Estimates for ideal, clean interfaces

Fd-3m Ca2Ta2O7 (100) with a Pm-3m Ba3SnO (100) overlayer
functional: ML-estimated r²SCAN+rVV10
remark: this method failed a lab check: work of separation
ideal work of separation (W_sep): 1.4 J m-2

Fd-3m Ca2Nb2O7 (110) with an I-42d ZnGeP2 (110) overlayer
functional: ML-estimated r²SCAN+rVV10
ideal work of separation (W_sep): 0.8 J m-2

I4mm Pb2ZrTiO6 (110) [perovskite (100)] with a Pa-3 PtP2 (100) overlayer
functional: ML-estimated r²SCAN+rVV10
ideal work of separation (W_sep): 1.3 J m-2

R-3m Bi(0001) on Fm-3m Ir2P(110)
functional: ML-estimated r²SCAN+rVV10
ideal work of separation (W_sep): 1.4 J m-2

Fm-3m TiN(100) on Fd-3m LiZn(111)
functional: ML-estimated r²SCAN+rVV10
ideal work of separation (W_sep): 1.3 J m-2

C2/c YNbO4 (010) with a R-3m SnSb2Te4 (0001) overlayer
functional: ML-estimated r²SCAN+rVV10
ideal work of separation (W_sep): 0.3 J m-2

F-43m GaP (110) with a Pa-3 PdSb2 (110) overlayer
functional: ML-estimated r²SCAN+rVV10
remark: this method failed a lab check: work of separation
ideal work of separation (W_sep): 1.2 J m-2

Pm-3n Mo3Ge (111) with a P-3m1 Zr5Te6 (10-10) overlayer
functional: ML-estimated r²SCAN+rVV10
ideal work of separation (W_sep): 2.7 J m-2

Pbcn Mo2C (010) with a P63/mmc Ti (10-10) overlayer
functional: ML-estimated r²SCAN+rVV10
ideal work of separation (W_sep): 5.4 J m-2

Ru (0001) deposited on WSi-terminated W5Si3 (110)
functional: ML-estimated r²SCAN+rVV10
remark: this method has passed no lab check, and failed one on pairs that react
separation work: 5.2 J m-2

P4132 Nb3Al2C (100) with a P63/mmc VP (10-10) overlayer
functional: ML-estimated r²SCAN+rVV10
ideal work of separation (W_sep): 3.2 J m-2

F-43m ZnSe (110) with a P63/mmc SrAgP (10-10) overlayer
functional: ML-estimated r²SCAN+rVV10
ideal work of separation (W_sep): 0.5 J m-2

Pm-3m TbMg (100) with a Pm-3m VRh3 (111) overlayer
functional: ML-estimated r²SCAN+rVV10
ideal work of separation (W_sep): 3.5 J m-2

I4/mmm VNi3(001) on P63/mmc Cr2AlC(0001)
functional: ML-estimated r²SCAN+rVV10
ideal work of separation (W_sep): 6.1 J m-2

P-3m1 Mg3Sb2 (0001) with a Fm-3m Tl2PtCl6 (111) overlayer
functional: ML-estimated r²SCAN+rVV10
ideal work of separation (W_sep): 0.8 J m-2

Pm-3m LaZn (110) with a Pm-3m PrMg (110) overlayer
functional: ML-estimated r²SCAN+rVV10
ideal work of separation (W_sep): 1.9 J m-2

Fm-3m PbS (110) with an I4/mmm Dy2O2Te (101) overlayer
functional: ML-estimated r²SCAN+rVV10
ideal work of separation (W_sep): 0.6 J m-2

Pnnm In4Se3 (100) with a P63/mmc Hf (10-10) overlayer
functional: ML-estimated r²SCAN+rVV10
remark: this method failed a lab check: work of separation
ideal work of separation (W_sep): 2.7 J m-2

R-3m Bi2Te2Se (0001) with a Fm-3m K2S (111) overlayer
functional: ML-estimated r²SCAN+rVV10
ideal work of separation (W_sep): 0.2 J m-2

P4/mmm NbIr(100) on Pnma BaH2(100)
functional: ML-estimated r²SCAN+rVV10
remark: this method failed a lab check: work of separation
ideal work of separation (W_sep): 2.5 J m-2

P63/m Nb3Te4(10-10) on P63/mmc Ti2AlC(0001)
functional: ML-estimated r²SCAN+rVV10
ideal work of separation (W_sep): 2.5 J m-2

Pm-3m YPd3(100) on Fm-3m PbS(100)
functional: ML-estimated r²SCAN+rVV10
remark: this method failed a lab check: work of separation
ideal work of separation (W_sep): 2.1 J m-2

Hf(0001) on NbSi2(11−21) (C40 structure)
functional: ML-estimated r²SCAN+rVV10
remark: this method has passed no lab check, and failed one on pairs that react
separation work: 4.2 J m-2

AgMg(110) on SiC(11−20) (4H structure)
functional: ML-estimated r²SCAN+rVV10
remark: this method failed its lab check
separation work: 2 J m-2